Machine-learning estimates, not calculations

1. bcc W(110) on a Pt(100) substrate: ML-estimated r2SCAN+rVV10 interfacial work of separation 5.9 J/m²
2. Cmcm CrB(010) on P63/mmc CuScO2(10-10): ML-estimated r2SCAN+rVV10 (remark: this method failed a lab check: work of separation) interfacial work of separation 2.1 J/m²
3. Al(100) on a TiSi2(010) [Cmcm] substrate: ML-estimated r2SCAN+rVV10 interfacial work of separation 2.9 J/m²
4. Fm-3m Pt(111) on P4/nmm NdOCl(001): ML-estimated r2SCAN+rVV10 (remark: this method failed a lab check: work of separation) interfacial work of separation 0.5 J/m²